Machine-learning estimates, not calculations

HfSiO4 in I41/amd, mobile interstitial W in the +4 charge state, zircon-type
functional: surrogate r2SCAN
diffusion barrier: 1.26 eV

Si2N2O in Cmc21, migration of interstitial zinc, orthorhombic, charge +1
functional: ML-predicted r2SCAN
hopping barrier for long-range diffusion: 0.42 eV

ZnS in F-43m, Pt interstitial carrying total charge +2, zinc-blende
functional: ML-estimated r2SCAN
migration enthalpy: 0.93 eV

SiGe in F-43m, vanadium migration by the interstitial mechanism, ordered zinc-blende, charge 0
functional: surrogate r2SCAN
migration barrier: 1.5 eV

SnO2 in P42/mnm, interstitial Nb diffusion, rutile, charge +5
functional: ML-predicted r2SCAN
hopping barrier for long-range diffusion: 1.15 eV

BN, Cu interstitial in the +2 charge state, hexagonal
functional: ML-r2SCAN
activation energy for migration: 0.33 eV

C in Fd-3m, Cd interstitial with charge +2, diamond-cubic
functional: ML-HSE06
migration barrier: 2.34 eV

ZrN, Al on N moving with a neighbouring V_N, rock-salt
functional: estimated r2SCAN
migration energy: 4.05 eV

In2O3, interstitial N carrying total charge -1, bixbyite
functional: surrogate r2SCAN
migration barrier: 1.78 eV

Si3N4, Pd interstitial in charge state +1, β-phase
functional: surrogate r2SCAN
rate-limiting migration barrier: 0.22 eV

HfO2, N interstitial carrying total charge +1, polar orthorhombic
functional: surrogate r2SCAN
rate-limiting migration barrier: 1.17 eV

wurtzite BeO, Cr(i) with charge 0
functional: surrogate HSE06
migration barrier: 1.45 eV

YF3, Ca_i in charge state +2, orthorhombic
functional: ML-predicted r2SCAN
kinetic barrier to long-range diffusion: 1.57 eV

fcc Pt, Te on the Pt site paired with a Pt vacancy
functional: ML-predicted r2SCAN
migration enthalpy: 1.34 eV

zinc-blende GaSb, B_int^-1
functional: ML-r2SCAN
activation energy for migration: 0.64 eV

CaF2 in Fm-3m, Sb interstitial in the -1 charge state, fluorite-type
functional: estimated r2SCAN
migration barrier: 0.71 eV

Al2O3, Sb atom at an interstitial site in the +3 charge state, corundum
functional: ML-estimated r2SCAN
diffusion barrier: 3.08 eV

LaAlO3, interstitial W atom in charge state 0, rhombohedral
functional: estimated r2SCAN
migration energy: 2.13 eV

ZnO, substitutional Mn on the Zn sublattice diffusing with a Zn vacancy with charge +1, wurtzite
functional: estimated r2SCAN
migration barrier: 1.54 eV

Si in Fd-3m, Sn interstitial carrying total charge +1, diamond-cubic
functional: ML-estimated r2SCAN
migration barrier: 1.12 eV

AlN in P63mc, Hf migration by the interstitial mechanism, wurtzite, charge +2
functional: surrogate r2SCAN
diffusion barrier: 2.11 eV

Sc2O3 in Ia-3, Zr interstitial carrying total charge +2, bixbyite
functional: surrogate r2SCAN
migration barrier: 2.19 eV

ZnTe in F-43m, interstitial Fe diffusion, zinc-blende, charge 0
functional: ML-r2SCAN
long-range migration barrier: 0.48 eV

GaP, substitutional Na on the Ga sublattice diffusing with a Ga vacancy carrying total charge -5, zinc-blende
functional: surrogate HSE06
hopping barrier for long-range diffusion: 2.21 eV